Output of a DFT surrogate for real and hypothetical materials (not first-principles results):

When Ho<sub>3</sub>AlN in Pm-3m is calculated with ML-r²SCAN, the incompressibility is 99 GPa.
When RbMo(SO₄)₂ in P3̄ is calculated with ML-r2SCAN+U, the incompressibility is 27 GPa.